{"formula": "WPt2", "sg": "Cmcm", "xc": "ML-r2SCAN", "bulk modulus [GPa]": 311}
{"formula": "Al4Ni5Ta", "sg": "P4/mmm, No. 123", "xc": "ML-r2SCAN", "bulk modulus [GPa]": 188}
{"formula": "Ge3LaNi", "sg": "I4mm, No. 107", "xc": "ML-PBEsol", "bulk modulus [GPa]": 103}
{"formula": "S8Sb2Zn3", "sg": "P-4n2, No. 118", "xc": "ML-r2SCAN", "bulk modulus [GPa]": 31.4}
{"formula": "ordered FeGa0.2Al0.8", "sg": "Pmmm, No. 47", "xc": "ML-r2SCAN", "bulk modulus [GPa]": 132}
{"formula": "AlInSr", "sg": "Imma, No. 74", "xc": "ML-r2SCAN", "bulk modulus [GPa]": 46.1}
{"formula": "Ba4FeO12Os2Sr", "sg": "C2/m, No. 12", "xc": "ML-r²SCAN+U", "bulk modulus [GPa]": 128}
{"formula": "Sb6Se2Sr13Te2", "sg": "R3m, No. 160", "xc": "ML-r²SCAN+rVV10", "bulk modulus [GPa]": 33.9}
{"formula": "Li2SiF6", "sg": "P321", "xc": "ML-r2SCAN", "bulk modulus [GPa]": 54}
{"formula": "Al3CuRu", "sg": "P3m1, No. 156", "xc": "ML-r2SCAN", "bulk modulus [GPa]": 149}
{"formula": "AgSnTi", "sg": "Pnma, No. 62", "xc": "ML-r2SCAN", "bulk modulus [GPa]": 96}
{"formula": "BCe3Te2", "sg": "Immm, No. 71", "xc": "ML-r²SCAN+rVV10", "bulk modulus [GPa]": 51.4}
{"formula": "Hf2MoP", "sg": "P4/mmm, No. 123", "xc": "ML-r2SCAN", "bulk modulus [GPa]": 173}
{"formula": "Ho7Li8O16Tb", "sg": "R-3m, No. 166", "xc": "ML-r2SCAN", "bulk modulus [GPa]": 103}
{"formula": "AgCoGeSr", "sg": "P4/nmm, No. 129", "xc": "ML-r2SCAN", "bulk modulus [GPa]": 53}
{"formula": "BaScGa", "sg": "P4/nmm", "xc": "ML-r2SCAN", "bulk modulus [GPa]": 30.2}